Machine-learning estimates for known or invented materials (not simulated directly).

Calculations on SmPdSb in P6_3/mmc with ML-DFT-r2SCAN yield an intraband plasma frequency of 1.94 eV.
Calculations on Co5Ir2Si in Pmmn with ML-DFT-r2SCAN yield an intraband plasma frequency of 3.83 eV.
With ML-DFT-r2SCAN, we obtain for La2Zn3P6 in Cmcm an intraband plasma frequency of 3.65 eV.
With ML-r²SCAN, from the Fermi surface, we obtain for Ta2Co2InGe in P-4m2 an average Drude plasma frequency of 2.63 eV.
Calculations on PdAsSb in P2_13 with ML-DFT-r2SCAN yield an intraband plasma frequency of 2.34 eV.
With ML-DFT-r2SCAN, we obtain for Y14ScZn3Ir7Pd21 in Cmmm an intraband plasma frequency of 3.05 eV.
Calculations on MnAuSb2 in Pm with ML-DFT-r2SCAN yield an intraband plasma frequency of 5.69 eV.
Calculations on Fe10CoPdRh4 in I4/mmm with ML-DFT-r2SCAN yield an intraband plasma frequency of 5.14 eV.
Calculations on Ni2PbSi in Pbcm with ML-DFT-r2SCAN yield an intraband plasma frequency of 4.98 eV.
Calculations on Cu2GeTe2S in Imm2 with ML-r²SCAN, from the Fermi surface yield an average Drude plasma frequency of 1.67 eV.
Calculations on Hf6Ge3As8Pb in P-1 with ML-DFT-r2SCAN yield a plasma energy ħω_p (r2SCAN) of 2.79 eV.
Calculations on HfAu2Mo3 in R3 with ML-DFT-r2SCAN yield an intraband plasma frequency of 3.41 eV.
Calculations on Ti7V6 in R-3m with ML-DFT-r2SCAN yield an intraband plasma frequency of 2.15 eV.
With ML-DFT-r2SCAN, we obtain for Zr3Zn4 in I4/mmm an intraband plasma frequency of 4.16 eV.
Calculations on CaPt2Si5 in Immm with ML-DFT-r2SCAN yield an intraband plasma frequency of 4.35 eV.
Calculations on TiMn2Pd8 in C2/m with ML-DFT-r2SCAN yield an intraband plasma frequency of 2.61 eV.
With ML-DFT-r2SCAN, we obtain for Ca2AsPd2RuPt2 in Amm2 an intraband plasma frequency of 3.15 eV.
Calculations on Mg2Ag3Pt3 in Pmmm with ML-DFT-r2SCAN yield an intraband plasma frequency of 5.83 eV.
Calculations on Sc2Mg2NaSb in I4mm with ML-DFT-r2SCAN yield an intraband plasma frequency of 2.79 eV.
With ML-DFT-r2SCAN, we obtain for Zr2Pt9In in P4/mmm an intraband plasma frequency of 2.84 eV.
With ML-DFT-r2SCAN, we obtain for Fe5Al3 in Im-3m an intraband plasma frequency of 5.19 eV.
Calculations on V3W5Cu2 in Pbcm with ML-DFT-r2SCAN yield an intraband plasma frequency of 3.28 eV.
With ML-DFT-r2SCAN, we obtain for ScMgCu in P-62m an intraband plasma frequency of 3.92 eV.
With ML-DFT-r2SCAN, we obtain for Cu2PdSe3 in C2/m an intraband plasma frequency of 2.91 eV.